Output of a DFT surrogate for materials that may not exist.

| crystal | theory | remark | Schottky barrier to the conduction band [eV] |
|---|---|---|---|
| Fm-3m Ag(111) on Pnma BaCO3(101) | ML-r2SCAN+rVV10 with HSE06 band edges | this method failed a lab check | 3.1 |
| CuAl2(211) (I4/mcm)/AlGaAs2(100) (P-4m2) [zincblende (110)] contact | ML-r2SCAN+rVV10 with HSE06 band edges | this method failed a lab check | 0.9 |